Machine-learning estimates, not calculations

film of I4/mcm Hf2Si (101) on P6/mmm AlB2 (10-11) / ML-estimated r2SCAN+rVV10 / interfacial work of separation: 3.37 J/m2
film of P42/mnm MgF2 (101) on P-31m SrSb2O6 (11-20) / ML-estimated r2SCAN+rVV10 / interfacial work of separation: 0.96 J/m2